Surrogate-model predictions

We ran ML-predicted r2SCAN+rVV10 on Cs (100) on Zr5Al3C (10-10) and found that its work of separation is 0.9 J m⁻². We ran ML-predicted r2SCAN+rVV10 on the Mg (0001)/N-ended ε-Fe2N-structured Ta2N (−12−11) interface (remark: this method has passed no lab check, and failed one on pairs that react) and found that its work of separation is 2.45 J m⁻². We ran ML-predicted r2SCAN+rVV10 on Li (110) on Ti8Se3 (001) and found that its work of separation is 1.58 J m⁻². We ran ML-predicted r2SCAN+rVV10 on Ti2C (111) on CaIn2P2 (0001) (remark: this method failed a lab check: work of separation) and found that its work of separation is 3.04 J m⁻². We ran ML-predicted r2SCAN+rVV10 on CuAl2 (101) on Bi2GeTe4 (0001) (remark: this method failed a lab check: work of separation) and found that its work of separation is 0.61 J m⁻². When Im-3m Fe(100) on Pnma IrSi(010) is calculated with ML-predicted r2SCAN+rVV10, the work of separation is 3.82 J m⁻². When SmRh (111) on PtSe2 (0001) is calculated with ML-predicted r2SCAN+rVV10, the work of separation is 2.04 J m⁻². When Ce(001) on TaN-ended TaN(0001) (ε-TaN structure) is calculated with ML-predicted r2SCAN+rVV10 (remark: this method has passed no lab check, and failed one on pairs that react), the work of separation is 4.04 J m⁻². When Be(0001) on BaO-ended BaSnO3(001) (cubic perovskite structure) is calculated with ML-predicted r2SCAN+rVV10 (remark: this method failed a lab check: a work of adhesion's change between two substrates), the work of separation is 0.78 J m⁻². We ran ML-predicted r2SCAN+rVV10 on Ba3SnO (110) on SrMnO3 (100) (remark: this method failed a lab check: work of separation) and found that its work of separation is 2 J m⁻². We ran ML-predicted r2SCAN+rVV10 on LaCuOS (102) on Ge3N4 (10-10) and found that its work of separation is 1.51 J m⁻². When La4Ti3O12 (10-14) on BaO2 (001) is calculated with ML-predicted r2SCAN+rVV10, the work of separation is 0.74 J m⁻². We ran ML-predicted r2SCAN+rVV10 on ZrTe2 (0001) on V2AlC (0001) and found that its work of separation is 1.91 J m⁻². We ran ML-predicted r2SCAN+rVV10 on Au(001) on WO2(111) (tugarinovite structure) (remark: this method has passed no lab check, and failed one on pairs that react) and found that its work of separation is 1.58 J m⁻². We ran ML-predicted r2SCAN+rVV10 on KNdTe2 (0001) on KO (111) and found that its work of separation is 0.75 J m⁻². When Fe3Al2Si4 (010) on Ti (10-10) is calculated with ML-predicted r2SCAN+rVV10, the work of separation is 4.17 J m⁻². We ran ML-predicted r2SCAN+rVV10 on MoGe2 (001) on VTc (110) and found that its work of separation is 4.12 J m⁻². When HgIn (11-20) on Tm (0001) is calculated with ML-predicted r2SCAN+rVV10, the work of separation is 2.56 J m⁻². We ran ML-predicted r2SCAN+rVV10 on CaSb2O6 (11-20) on HfS3 (001) and found that its work of separation is 0.28 J m⁻². When Zr (0001) on Ti2O3 (0001) is calculated with ML-predicted r2SCAN+rVV10, the work of separation is 2.46 J m⁻². We ran ML-predicted r2SCAN+rVV10 on LaPd3 (100) on Cu2SnTe3 (010) and found that its work of separation is 1.89 J m⁻². When Mo2N (101) on Sr2Si (100) is calculated with ML-predicted r2SCAN+rVV10 (remark: this method failed a lab check: work of separation), the work of separation is 2.1 J m⁻². When Ag2O3 (110) on CuRhO2 (10-14) is calculated with ML-predicted r2SCAN+rVV10, the work of separation is 2.1 J m⁻². We ran ML-predicted r2SCAN+rVV10 on ScPt3 (111) on CuAl2 (110) and found that its work of separation is 3.89 J m⁻². We ran ML-predicted r2SCAN+rVV10 on Immm Li2PdO2(001) on P-3m1 CaI2(0001) and found that its work of separation is 0.23 J m⁻². When Zr3Te (110) on Nb6C5 (110) is calculated with ML-predicted r2SCAN+rVV10, the work of separation is 4.87 J m⁻². When the Os (0001)/rutile-structured ZnF2 (110) interface is calculated with ML-predicted r2SCAN+rVV10 (remark: this method failed a lab check: a work of adhesion's change between two substrates), the work of separation is 0.82 J m⁻². We ran ML-predicted r2SCAN+rVV10 on YVO4 (100) on TlBiS2 (0001) and found that its work of separation is 0.3 J m⁻². When LaOS (111) on CdO (100) is calculated with ML-predicted r2SCAN+rVV10, the work of separation is 0.79 J m⁻². When I4/mmm WSi2(001) on P6/mmm YCo5(0001) is calculated with ML-predicted r2SCAN+rVV10, the work of separation is 4.57 J m⁻². When HfRu (100) on SnF3 (100) is calculated with ML-predicted r2SCAN+rVV10 (remark: this method failed a lab check: work of separation), the work of separation is 4.04 J m⁻². When Pnma TiB(001) on I4/mcm Ba3TiS5(001) is calculated with ML-predicted r2SCAN+rVV10 (remark: this method failed a lab check: work of separation), the work of separation is 1.67 J m⁻².